* monolayer α-In2Se3 (tetrahedral In down) on Cu(110): ML-r2SCAN+rVV10 with HSE06 band edges (remark: this method failed a lab check) n-type SBH 0.17 eV
* 1L h-BN/Nb2CS2: ML-r2SCAN+rVV10 with HSE06 band edges (remark: this method failed a lab check) n-type SBH 3.98 eV
* 1L arsenene/Pb(111): ML-r2SCAN+rVV10 with HSE06 band edges (remark: this method failed a lab check) n-type SBH 0.59 eV
* 1L GeS/Ti(10-10): ML-r2SCAN+rVV10 with HSE06 band edges (remark: this method failed a lab check) n-type SBH 1.05 eV
* 1L BiOCl/IrO2(110): ML-r2SCAN+rVV10 with HSE06 band edges (remark: this method failed a lab check) n-type SBH 0.33 eV
* 1L arsenene/Mo(110): ML-r2SCAN+rVV10 with HSE06 band edges (remark: this method failed a lab check) n-type SBH 0.83 eV
* 1L WSSe (S side down)/Hf(0001): ML-r2SCAN+rVV10 with HSE06 band edges (remark: this method failed a lab check) n-type SBH 0.76 eV
* monolayer BiOI on NiSi2(110): ML-r2SCAN+rVV10 with HSE06 band edges (remark: this method failed a lab check) n-type SBH -0.22 eV
* monolayer WSi2N4 on Pb(100): ML-r2SCAN+rVV10 with HSE06 band edges (remark: this method failed a lab check) n-type SBH 0.78 eV
* 1L antimonene/Pb(100): ML-r2SCAN+rVV10 with HSE06 band edges (remark: this method failed a lab check) n-type SBH 0.68 eV
* 1L HfSe2/Ta(111): ML-r2SCAN+rVV10 with HSE06 band edges (remark: this method failed a lab check) n-type SBH 0.29 eV
* monolayer antimonene on ZrSiS: ML-r2SCAN+rVV10 with HSE06 band edges (remark: this method failed a lab check) n-type SBH 1.28 eV
* monolayer HfS2 on Mg(0001): ML-r2SCAN+rVV10 with HSE06 band edges (remark: this method failed a lab check) n-type SBH 0.26 eV
* 1L Sb2Te3/PdBi2: ML-r2SCAN+rVV10 with HSE06 band edges (remark: this method failed a lab check) n-type SBH -0.26 eV
* 1L ZrNCl/ZrC(100): ML-r2SCAN+rVV10 with HSE06 band edges (remark: this method failed a lab check) n-type SBH 0.05 eV
* monolayer PtTe2 on RuAl(110): ML-r2SCAN+rVV10 with HSE06 band edges (remark: this method failed a lab check) n-type SBH 0.96 eV